formula, symmetry, case, method, remark, result
GaSbSe3, Pnma, (100) surface, ML-r²SCAN+rVV10, -, ionization potential 5.69 eV
Ba₃MoO₆ (barium molybdenum oxide), #14, (001) surface, an ML model of the study of adsorption in HSE06 (starting from r²SCAN's structures), -, adsorption energy of H by HSE06 -0.81 eV
LuB₂/diamond(110) Schottky contact, -, -, ML-r²SCAN with HSE06 band edges, this method failed a lab check, electron barrier 4.18 eV
amorphous B66Co17Sr17 oxynitride with 75% N, -, -, ML-DFT-r2SCAN, a learned potential made the glass, static dielectric constant 9.2